Estimates, from a fitted model

For each compound: ML-estimated bandgap [eV]; ML-estimated relative permittivity
GaSb0.24As0.76, 0.92, 14.0
In0.44Ga0.56Bi0.0318As0.9682, 0.64, 14.9
NaAsS3, 2.37, 9.5
Fe3Gd2Yb3O12 (Ia-3d, No. 230), 2.85, 19.0
Nd6Ga4Ge5Te17, 0.60, 22.7
Ba2Ta3HO9, 3.29, 29.4
Ga4Sn0.85Mn0.15Se7, 2.39, 12.1
CsI0.9Br0.1, 5.92, 6.4
CuNbMg2Se4, 1.24, 19.1
Sr2SmAsO6, 4.38, 16.3
Mg0.86Cd0.14O, 5.48, 11.6
CoSn3P3 (P21, No. 4), 0.50, 31.8
In0.5Al0.5Sb, 1.09, 14.0
Mg1.38Cu1.62V2O8, 2.17, 9.6
Mg1.9Co0.1SiO4, 5.66, 7.0
GaP0.48Sb0.52, 1.44, 13.9
Sr3B2N4, 3.49, 11.8
R-3m CsYS2, 3.89, 10.8
HfTl3Se7, 1.06, 30.3
VTlY2Se7, 0.99, 17.1
MgPr2S4, 2.62, 17.6
Ag3SBr0.11I0.89 (Pm-3m, No. 221), 1.00, 16.1
Rb32Ag6S21, 2.56, 6.6
Sc3Li3H4O8, 5.59, 13.8